Estimates, from a fitted model

Columns: ML-estimated band gap E_g [eV]; ML-estimated highest optical mode frequency [cm⁻¹]; ML-estimated Debye temperature θ_D [kelvins]
CsSn<sub>0.7</sub>Ge<sub>0.3</sub>Br<sub>3</sub>: 1.90 167 140
Sb2MoI2O11: 2.96 901 300
KAlSe2: 3.54 406 190
Na<sub>0.95</sub>Mn<sub>0.05</sub>BiO<sub>2</sub> (R-3m): 2.35 569 250
Pt<sub>2</sub>WO<sub>6</sub>: 1.31 864 380
BeAs<sub>2</sub> (P2<sub>1</sub>/c): 1.18 536 410
Ga<sub>2</sub>GeI<sub>10</sub>: 2.28 245 110
Li<sub>2</sub>WSe<sub>4</sub>: 1.91 419 150
Rb<sub>2</sub>Ga<sub>2</sub>S<sub>5</sub>: 3.04 446 210
K<sub>3</sub>Ta<sub>1.7</sub>Nb<sub>0.3</sub>Ag<sub>3</sub>S<sub>8</sub> (C2/c): 2.31 431 170
In<sub>2</sub>Bi<sub>12</sub>Br<sub>5</sub>Cl<sub>9</sub>O<sub>14</sub>: 2.84 559 190
BaMgFe<sub>4</sub>O<sub>8</sub>: 2.52 811 430
Ba<sub>2</sub>LaTaSe<sub>6</sub>: 1.25 248 190
Na<sub>3</sub>Er<sub>4</sub>PS<sub>10</sub>: 2.75 470 260
CoPSe3 (R-3): 1.38 498 200
Rb2Te2Zn: 3.08 179 140
Al0.5B0.5F3: 11.17 987 510
Cs<sub>2</sub>Co<sub>0.98</sub>Fe<sub>0.02</sub>Br<sub>4</sub>: 3.37 217 120
In0.38Ga0.62As0.2P0.8: 1.88 369 350
Cs<sub>2</sub>SBr<sub>6</sub>: 2.19 305 120
Nd3Y2Br3O2F8: 5.71 587 290
Sc2Pt2O7: 2.09 725 470
Pr<sub>2</sub>ZrS<sub>5</sub>: 1.68 361 310
AuBr0.12KN3.88O12: 2.89 1597 210
Li<sub>3</sub>CaMnC<sub>3</sub>: 1.20 1030 500
ZnMo<sub>0.9</sub>W<sub>0.1</sub>N<sub>2</sub>: 1.30 796 540
Cs<sub>3</sub>B<sub>6</sub>BrO<sub>10</sub>: 6.37 1445 360
KGaAs<sub>1.9</sub>Cr<sub>0.1</sub>O<sub>7</sub>: 3.74 1020 390
KMnTe<sub>0.8</sub>W<sub>0.2</sub>O<sub>6</sub>: 1.89 874 350
KBi3Te5: 0.20 131 150
Ce<sub>0.3</sub>Nd<sub>0.7</sub>ClO: 2.63 484 320
CsCrSe<sub>2</sub>: 1.34 258 220